Task: estimate the ML-HSE06 result for S on the Cd site (S_Cd) in MgCd₃S₄ [I-42m] (remark: further charges may be stable).
Answer: (-/0) level relative to the valence band maximum 1.91 eV

Task: estimate the ML-r2SCAN+rVV10 with HSE06 band edges result for a film of InAs(110) on ZnO(10-10).
Answer: valence band offset (InAs relative to ZnO) 1.90 eV

Q: What does ML-r2SCAN give for Cu and Al on each other's sites in Na2CuAlF7 [C2/c] (charge: 0)?
A: The antisite pair formation energy (nearby sites) is 0.65 eV.

Q: What does ML-r2SCAN+rVV10 give for amorphous Pb19Ga15As22Se44 (remark: a learned potential made the glass)?
A: The formation energy is -0.33 eV atom⁻¹.

Q: What does ML-r2SCAN give for amorphous Zr75Ni25 oxide (remark: a learned potential made the glass)?
A: The low-frequency dielectric constant is 22.3.

Q: What does ML-r2SCAN+rVV10 with HSE06 band edges give for a film of Ca₃SnO(100) on TeO₂(101)?
A: The valence band offset (Ca₃SnO relative to TeO₂) is 3.73 eV.

Q: What does ML-r2SCAN+D4 give for CaSnP₄O₁₂(0 0 1) surface [C2/c]?
A: The surface energy γ is 0.40 J m⁻².

Task: estimate the ML-r2SCAN result for LuSi on top of AlGaN₂(0001).
Answer: interface energy E_int 0.23 J m⁻²

Task: estimate the ML-r2SCAN result for In₇Bi₃Pb₃O₂₁ [C2/m].
Answer: bulk elastic modulus 125 GPa

Q: What does ML-DD-RSH-CAM give for Li incorporated on the Zn sublattice (Li_Zn) in ZnP₂S₆ [C2/c] (remark: further charges may be stable)?
A: The (-/0) level relative to the valence band maximum is 0.69 eV.

Q: What does ML-r2SCAN+rVV10 give for Na₃GdI₃Br₃ [P-1]?
A: The static k value is 7.1.

Task: estimate the ML model of the study of a defect (r2SCAN, against HSE06's band edges) result for H in an interstitial position (Hᵢ) in ScTi₂O₄(AsO₄) [I-42m] (remark: further charges may be stable).
Answer: defect formation energy at mid-gap under the most favorable growth conditions 0.04 eV

Q: What does ML-RPBE give for the (110) surface of Pd2AuBi [Fm-3m]?
A: The surface energy γ is 0.49 J m⁻².

Q: What does ML-r2SCAN give for BaTi on amorphous HfO2 with 2 O/nm² between them (remark: a learned potential made the glass; this method failed a lab check)?
A: The effective work function is 3.27 eV.

Task: estimate the ML-r2SCAN on a learned potential's paths result for Zn migration by the vacancy mechanism in Al3Zn6Fe7Ag3 [Fmmm] (path: the easiest).
Answer: activation energy for migration 0.48 eV

Task: estimate the ML-HSE06 result for Pd incorporated on the O sublattice (Pd_O) in LaY₃TiO₈ [Pnma] (remark: further charges may be stable).
Answer: (-/0) level relative to the valence band maximum 3.37 eV

Task: estimate the ML-r2SCAN result for NbAu₂ on top of AlN(0001).
Answer: interface energy E_int 1.99 J m⁻²

Task: estimate the ML-r2SCAN result for Ti2GeIr4Pd2Au6 [P-4m2].
Answer: bare plasma frequency ωpl 3.70 eV

Task: estimate the ML-r2SCAN+rVV10 result for C7H10N6O8S [P-1].
Answer: E_form -0.39 eV atom⁻¹

Q: What does ML-r2SCAN give for a film of W₃Sn on a-HfO₂ (remark: a learned potential made the glass)?
A: The unrelaxed work of separation is 0.74 J m⁻².

Task: estimate the ML-r2SCANh result for NbRuO₄ [R3].
Answer: static k value 32.5

Q: What does ML-r2SCAN give for a neutral S vacancy in V10Te8Au5S12 [P1] (S-rich)?
A: The defect formation enthalpy ΔHf is 2.36 eV.

Task: estimate the ML-r2SCAN result for Fe₂Zn₅Ti [Pbam].
Answer: predicted energy gap 0.00 eV

Q: What does ML-r2SCAN+rVV10 with HSE06 band edges give for Amm2 KNbO3(010) on R-3m NiCl2(0001)?
A: The valence band offset (KNbO₃ relative to NiCl₂) is 0.62 eV.

Q: What does ML-r2SCAN give for the (010) surface of Ca3Ni3S2O4 [Cc]?
A: The IP is 4.39 eV.

Task: estimate the ML-r2SCAN result for the (10-10) surface of Th8SbAs3O4N4 [P3m1].
Answer: IP 3.64 eV

Task: estimate the ML-r2SCAN result for Na6Sr3MoP2O14 [R3].
Answer: optical dielectric constant 2.84

Q: What does ML-r2SCAN+rVV10 with HSE06 band edges give for Pm-3m LuMg(110) on Cc Cu2SiSe3(010) (remark: this method failed a lab check)?
A: The ΦBn is 0.29 eV.

Task: estimate the ML-r2SCAN result for a neutral S vacancy in K3Cr2WS8 [R3m] (S-rich).
Answer: defect formation enthalpy ΔHf 0.95 eV

Q: What does ML-r2SCAN give for La₂CoNi₂ [Immm]?
A: The bulk elastic modulus is 75 GPa.

Task: estimate the ML-r2SCAN result for a dilute Al dopant in Nb [P6₃/mmc].
Answer: dissolution energy from the elemental solute -0.86 eV

Q: What does ML-HSE06 give for CaFe₂O(NdO₃)₂ [R32]?
A: The optical dielectric constant is 4.35.